Estimated by a model fitted to DFT

Crystal	Theory	Remark	Work of separation [J/m²]
B-terminated HfB2(0001)–Pt(001) interface	estimated r²SCAN+rVV10	this method has passed no lab check, and failed one on pairs that react	4.96
SrMg(100) [Pm-3m]/TiC(100) [Fm-3m] interface	estimated r²SCAN+rVV10	-	1.87
MoSi2(001) [I4/mmm]/HfC(100) [Fm-3m] interface	estimated r²SCAN+rVV10	-	4.07
Mo2GaC(0001) [P6_3/mmc]/SmSF(001) [P4/nmm] interface	estimated r²SCAN+rVV10	this method failed a lab check: work of separation	2.44
CoSi(100) [P2_13]/ThP(100) [Fm-3m] interface	estimated r²SCAN+rVV10	-	2.1
WN(0001) [P-6m2]/PdSi(101) [Pnma] interface	estimated r²SCAN+rVV10	-	4.08
MoC(11-20) [P-6m2]/YSi2(101) [I4_1/amd] interface	estimated r²SCAN+rVV10	-	2.92
HfH2(112) [I4/mmm]/NbN(10-11) [P-6m2] interface	estimated r²SCAN+rVV10	-	3.18
PbI2(0001) [P6_3mc]/CuPN2(100) [I-42d] interface	estimated r²SCAN+rVV10	-	0.48
MgO2H2(0001) [P-3m1]/AlAs(111)A [F-43m] interface	estimated r²SCAN+rVV10	-	0.4
Nb3Te(111) [Pm-3n]/La2GeI2(0001) [R-3m] interface	estimated r²SCAN+rVV10	this method failed a lab check: work of separation	0.87
PbF2(111) [Fm-3m]/ZrS3(001) [P2_1/m] interface	estimated r²SCAN+rVV10	-	0.29
CuAu3(110) [Pm-3m]/WSi2(110) [I4/mmm] interface	estimated r²SCAN+rVV10	-	2.96
Mo3Ge(110) [Pm-3n]/Nb3Al2C(100) [P4_132] interface	estimated r²SCAN+rVV10	-	4.91
TiH2(112) [I4/mmm]/ScGe2(001) [Cmcm] interface	estimated r²SCAN+rVV10	-	1.9
Ca(111) [Fm-3m]/Ti8Se3(001) [C2/m] interface	estimated r²SCAN+rVV10	-	1.73